## CaAl₄O₇(100) on trigonal Si₃N₄(101̄0)
ML-r2SCAN+rVV10 with HSE06 band edges results
valence band step from Si₃N₄ to CaAl₄O₇: -1.5 eV